* Au-Ag-Zn compound AuAg2Zn6 (No. 65): ML-r2SCAN meta-GGA mean interband ε″ (800–2500 nm) 43.1
* V-Al-Co compound V12AlCo3 (No. 123): ML-r2SCAN meta-GGA mean interband ε″ (800–2500 nm) 68.0
* Mg-In-Sn compound Mg5In2Sn (No. 71): ML-r2SCAN meta-GGA mean interband ε″ (800–2500 nm) 53.0
* Ca-Zn-Tc-Ag compound Ca3Zn10TcAg2 (No. 188): ML-r2SCAN meta-GGA mean interband ε″ (800–2500 nm) 56.7
* zirconium vanadium silicide ZrVSi6 (No. 123): ML-r2SCAN meta-GGA mean interband ε″ (800–2500 nm) 31.4
* calcium zirconium silver silicide CaZrAgSi3 (No. 69): ML-r2SCAN meta-GGA mean interband ε″ (800–2500 nm) 23.2
* Nb-W-Ni compound Nb6W5Ni (No. 149): ML-r2SCAN meta-GGA mean interband ε″ (800–2500 nm) 69.1
* Sc5Rh4Sn (P4/mmm): ML-r2SCAN meta-GGA mean interband ε″ (800–2500 nm) 43.4
* Au3 Cu1 Sb4 (No. 25): ML-r2SCAN meta-GGA mean interband ε″ (800–2500 nm) 45.0
* Cu-Fe compound Cu2Fe5 (No. 15): ML-r2SCAN meta-GGA mean interband ε″ (800–2500 nm) 29.7
* NdNi2As2 (I4/mmm): ML-r2SCAN meta-GGA mean interband ε″ (800–2500 nm) 31.2
* Y-Au-Ga compound YAuGa (No. 12): ML-r2SCAN meta-GGA mean interband ε″ (800–2500 nm) 29.9
* Ga3 Ir4 Pt4 Zn1 Zr4 (No. 186): ML-r2SCAN meta-GGA mean interband ε″ (800–2500 nm) 29.0
* Ca-Mg-Rh compound CaMgRh (No. 12): ML-r2SCAN meta-GGA mean interband ε″ (800–2500 nm) 29.9
* Hf3Cr4P3 (Pnma): ML-r2SCAN meta-GGA mean interband ε″ (800–2500 nm) 37.9
* silver selenide AgSe2 (No. 205): ML-r2SCAN meta-GGA mean interband ε″ (800–2500 nm) 10.0